Values estimated by a neural network for known or invented materials

We ran ML-r2SCAN+rVV10 on trigonal La15Sc5Cr16Te4 [P-31m, #162] and found that its least unscreened plasma energy over polarisations is 0.8 eV.